Calculated results with some random noise added

formula, case, method, Fermi-level-dependent binding energy at mid-gap [eV]
monoclinic HfO2, Ca substituting for Hf with Ti occupying one Hf site as its nearest neighbour, approximate HSE06, 0.22